Task: estimate the ML-r2SCAN+U and HSE06 result for Ba4FeMo2ClO11 in C2/c.
Answer: ion-clamped dielectric constant 4.3

Task: estimate the ML-r2SCAN and HSE06 result for Ni2Cu(PS4)2 in Pa-3.
Answer: ion-clamped dielectric constant 6.9

Task: estimate the ML-DFT (r2SCAN) result for MgIn₇Te₄As₃P₆ in P321, #150.
Answer: ion-clamped dielectric constant 11

Task: estimate the ML-DFT (r2SCAN) result for La2WS6 in C2/c.
Answer: ion-clamped dielectric constant 7.5

Q: What does ML-hybrid DFT (HSE06) give for Ni2Te3O8 in C2/c?
A: The ion-clamped dielectric constant is 4.2.

Task: estimate the ML-hybrid DFT (HSE06) result for CuPO₄·H₂O in C2/c, #15.
Answer: ion-clamped dielectric constant 2.9

Task: estimate the ML-HSE06, on the structure from r2SCAN+U result for FeNbO₄ in P2₁/c, #14.
Answer: ion-clamped dielectric constant 6.0

Task: estimate the ML-hybrid DFT (HSE06) result for Cu₄Mg₂V₆O₂₁ in P1, #1.
Answer: ion-clamped dielectric constant 3.9

Task: estimate the ML-hybrid DFT (HSE06) result for MgFeCl₅ in C2/c, #15.
Answer: ion-clamped dielectric constant 3.1

Q: What does ML-DFT (r2SCAN) give for Rb₂ZrO₃ in Cmcm, #63?
A: The ion-clamped dielectric constant is 3.1.

Q: What does ML-hybrid DFT (HSE06) give for CuAsSe in P2₁/c, #14?
A: The ion-clamped dielectric constant is 13.

Task: estimate the ML-hybrid DFT (HSE06) result for K₂Cu₂Si₄O₁₁ in P1̄, #2.
Answer: ion-clamped dielectric constant 2.5

Q: What does ML-r2SCAN+U and HSE06 give for TiNbF₆ in P1̄, #2?
A: The ion-clamped dielectric constant is 2.6.

Q: What does ML-DFT (r2SCAN) give for MgBeS₂ in Cm, #8?
A: The ion-clamped dielectric constant is 4.3.

Task: estimate the ML-DFT (r2SCAN) result for Cs3KW2O8 in P-3m1.
Answer: ion-clamped dielectric constant 2.7

Q: What does ML-DFT (r2SCAN) give for LiSnHF₄ in R3m, #160?
A: The ε_elec from r2SCAN is 2.4.